Estimated by a model fitted to DFT

[ML-estimated HSE06] monoclinic HfO₂ (P2₁/c), pair made of B at the Hf position and N at the O position: pairing energy (energy released on pairing) for E_F = E_v + E_g/2 = 0.13 eV
[ML-estimated HSE06] 4H-SiC, pair made of Se at the C position and a C vacancy (remark: shallow levels aren't counted): trap level E_t − E_v (3+/2+) = 0.56 eV
[surrogate HSE06] wurtzite GaN (P63mc), Cd on Ga's site next to interstitial Cu: pairing energy (energy released on pairing) for Cd_{Ga}⁻ + Cuᵢ²⁺ → (Cd_{Ga}–Cuᵢ)⁺ = 1.32 eV